Output of a DFT surrogate (not first-principles results):

monolayer SnO on Au(111)
functional: ML-r2SCAN+rVV10 with HSE06 band edges
remark: this method failed a lab check
barrier height Φ_Bn: 1.49 eV